Estimated by a model fitted to DFT

Calculations on the trigonal La<sub>2</sub>O<sub>3</sub>(01-11)/NaInSe<sub>2</sub>(01-12) interface with surrogate r2SCAN+rVV10 yield a work of separation of 0.79 J/m². With surrogate r2SCAN+rVV10, we obtain for the NaF(100)/RbLuSe<sub>2</sub>(11-20) interface a work of separation of 0.44 J/m². With surrogate r2SCAN+rVV10, we obtain for the LiGa(110)/NiAs(10-11) interface a work of separation of 1.89 J/m². With surrogate r2SCAN+rVV10, we obtain for the Pd<sub>16</sub>S<sub>7</sub>(110)/Ir<sub>3</sub>Ge<sub>7</sub>(110) interface a work of separation of 2.89 J/m². Calculations on Pnma Pt3Ge2(101) on R-3m Th3N4(0001) with surrogate r2SCAN+rVV10 (remark: this method failed a lab check: work of separation) yield a work of separation of 1.5 J/m². With surrogate r2SCAN+rVV10, we obtain for R-3 NiTiO3(0001) on Fd-3m C(100) a work of separation of 2.29 J/m². With surrogate r2SCAN+rVV10, we obtain for the VIr<sub>3</sub>(111)/VN(100) interface a work of separation of 2.65 J/m². With surrogate r2SCAN+rVV10, we obtain for Pm-3m HfRu(110) on Pm-3m Ti3AlC(100) a work of separation of 3.71 J/m². Calculations on the monoclinic Al<sub>2</sub>O<sub>3</sub>(100)/BaMoO<sub>4</sub>(001) interface with surrogate r2SCAN+rVV10 yield a work of separation of 0.83 J/m². With surrogate r2SCAN+rVV10, we obtain for the Pt<sub>3</sub>Te<sub>4</sub>(0001)/ThO<sub>2</sub>(111) interface (remark: this method failed a lab check: work of separation) a work of separation of 0.69 J/m². Calculations on the Mo(111)/MoO<sub>3</sub>(100) interface with surrogate r2SCAN+rVV10 (remark: this method failed a lab check: work of separation) yield a work of separation of 2.52 J/m². With surrogate r2SCAN+rVV10, we obtain for Al(111)/Pb-ended PbTiO<sub>3</sub>(100) (tetragonal perovskite type) (remark: this method failed a lab check: a work of adhesion's change between two substrates) a work of separation of 0.72 J/m². With surrogate r2SCAN+rVV10, we obtain for the β-Co(110)/tetragonal BaTiO<sub>3</sub>(100) interface (remark: this method failed a lab check: work of separation) a work of separation of 2.04 J/m². Calculations on the NdTe(100)/ErNiSb(110) interface with surrogate r2SCAN+rVV10 (remark: this method failed a lab check: work of separation) yield a work of separation of 1.43 J/m². Calculations on Fm-3m Ag(110) on Pnnm InS(100) with surrogate r2SCAN+rVV10 (remark: this method failed a lab check: work of separation) yield a work of separation of 0.64 J/m². With surrogate r2SCAN+rVV10, we obtain for P63/mmc SrCuAs(0001) on Fm-3m SrF2(111) a work of separation of 0.54 J/m². With surrogate r2SCAN+rVV10, we obtain for R-3m LiPb(11-20) on Fm-3m LuS(100) a work of separation of 0.82 J/m². Calculations on I4/mmm Pa(110) on Cmcm Hf3AlN(001) with surrogate r2SCAN+rVV10 yield a work of separation of 3.69 J/m². With surrogate r2SCAN+rVV10, we obtain for Re(0001)/YTaO<sub>4</sub>(−111) (M′-fergusonite type) (remark: this method failed a lab check: a work of adhesion's change between two substrates) a work of separation of 1.5 J/m². With surrogate r2SCAN+rVV10, we obtain for the SrTa<sub>2</sub>O<sub>6</sub>(001)/GaAs(110) interface a work of separation of 0.56 J/m². With surrogate r2SCAN+rVV10, we obtain for the HfC(100)/TiSi(210) interface a work of separation of 2.04 J/m². Calculations on Ta(110)/WO<sub>3</sub>(001) (monoclinic tungsten trioxide type) with surrogate r2SCAN+rVV10 (remark: this method failed a lab check: a work of adhesion's change between two substrates) yield a work of separation of 2.87 J/m². With surrogate r2SCAN+rVV10, we obtain for the DyH<sub>2</sub>(111)/SrCaGe(001) interface (remark: this method failed a lab check: work of separation) a work of separation of 0.93 J/m². With surrogate r2SCAN+rVV10, we obtain for the InSb(100)/KZnF<sub>3</sub>(100) interface a work of separation of 0.6 J/m².